Properties predicted by machine learning for materials that may not exist (not calculations).

Q: What does ML-r2SCAN give for amorphous Al$_{0.88}$B$_{0.12}$O$_x$ (remark: a learned potential made the glass)?
A: The static relative permittivity is 7.9.

Task: estimate the ML-r2SCAN result for amorphous silicon aluminum oxynitride (Al/(Si+Al) = 0.27, N/(N+O) = 0.16) (remark: a learned potential made the glass).
Answer: static relative permittivity 5.43

Task: estimate the ML-r2SCAN result for amorphous Ga$_{0.64}$Zn$_{0.31}$Mg$_{0.05}$O$_{1.32}$ (remark: a learned potential made the glass).
Answer: static relative permittivity 11.6

Task: estimate the ML-r2SCAN result for amorphous Nb$_{0.62}$Ti$_{0.38}$O$_{2.31}$ (remark: a learned potential made the glass).
Answer: static relative permittivity 27.1

Task: estimate the ML-r2SCAN result for amorphous silicon yttrium aluminum oxynitride (Y/(Si+Y+Al) = 0.32, Al/(Si+Y+Al) = 0.08, N/(N+O) = 0.4) (remark: a learned potential made the glass).
Answer: static relative permittivity 11.1

Task: estimate the ML-r2SCAN result for amorphous Zn29S71 (remark: a learned potential made the glass).
Answer: static relative permittivity 8.6

Task: estimate the ML-r2SCAN result for amorphous La$_{0.45}$Ca$_{0.34}$Hf$_{0.21}$O$_{1.44}$ (remark: a learned potential made the glass).
Answer: static relative permittivity 20.7

Task: estimate the ML-r2SCAN result for amorphous Zn$_{0.93}$Pb$_{0.07}$O$_x$ (remark: a learned potential made the glass).
Answer: static relative permittivity 13.1

Q: What does ML-r2SCAN give for amorphous Sn$_{0.51}$In$_{0.41}$Hf$_{0.08}$O$_{1.79}$ (remark: a learned potential made the glass)?
A: The static relative permittivity is 15.7.

Q: What does ML-r2SCAN give for amorphous Al$_{0.76}$Bi$_{0.24}$O$_x$ (remark: a learned potential made the glass)?
A: The static relative permittivity is 12.5.

Task: estimate the ML-r2SCAN result for amorphous Si60Ca15B14Zn11 oxide (remark: a learned potential made the glass).
Answer: static relative permittivity 5.84

Q: What does ML-r2SCAN give for amorphous In78Zn16Sn6 oxide (remark: a learned potential made the glass)?
A: The static relative permittivity is 15.8.